Output of a DFT surrogate for materials that may not exist (not simulated directly).

With ML-DFT-r2SCAN, we obtain for tetragonal SrTeRuO6 [No. 102] a frequency of the highest polar LO mode of 759 cm⁻¹.
With ML-r2SCAN shifted to the HSE06 gap, we obtain for rhombohedral Ba2MgZnAs2F2 [No. 160] a refractive index nc at 589 nm of 2.61.
With ML-DFT-r2SCAN, we obtain for tetragonal La5Mg4Y [No. 123] a ρ × λ (worst axis) of 42.9 ×10⁻¹⁶ Ω m².
With ML-DFT-r2SCAN, we obtain for tetragonal LaMgAgSn2 [No. 119] a T_Debye of 198 K.
Calculations on monoclinic HfRu2 [No. 12] with ML-DFT-r2SCAN yield an E_coh of 6.80 eV per atom.
With ML-DFT-r2SCAN, we obtain for hexagonal TmCrGe [No. 187] an interband imaginary permittivity ε″ at 2 eV of 17.7.
Calculations on rhombohedral Eu2AgFe4Ge3 [No. 160] with ML-DFT-r2SCAN yield an interband imaginary permittivity ε″ at 2 eV of 16.1.
With ML-r2SCAN+rVV10 with HSE06 band edges, we obtain for Fm-3m PbSe(100) on F-43m LiZnP(110), fit 2 a band offset CBM(PbSe) − CBM(LiZnP) of -1.57 eV.
With ML-r2SCAN+rVV10, we obtain for SnSb4Se8 [Pm-3] a mh* (DOS) of 2.93 m_e.
Calculations on the Zr3GeO8(001) [I-42m]/Ge(111) [Fd-3m] heterojunction, coincidence cell 2 with ML-r2SCAN+rVV10 with HSE06 band edges yield a band offset CBM(Zr3GeO8) − CBM(Ge) of 0.79 eV.
Calculations on monoclinic TlCs2NpCl6 [No. 14] with ML-r2SCAN+U yield an estimated smallest direct gap of 2.71 eV.
Calculations on cubic VOs [No. 221] with ML-DFT-r2SCAN yield an interband imaginary permittivity ε″ at 1.25 eV of 20.7.
Calculations on Pd2PtSe6 [C2/m] with ML-r2SCAN+rVV10 yield a density of states at the Fermi energy of 0.132 per eV per atom.
With ML-DFT-r2SCAN, we obtain for rhombohedral Sn12P5 [No. 155] a ρ × λ (worst axis) of 64 ×10⁻¹⁶ Ω m².
Calculations on rhombohedral BaCaCuSn [No. 160] with ML-r2SCAN+rVV10 yield an ε″(633 nm) of 12.2.
With ML-DFT-r2SCAN, we obtain for cubic Nb6RhSn [No. 200] an elastic anisotropy (universal index) of 0.45.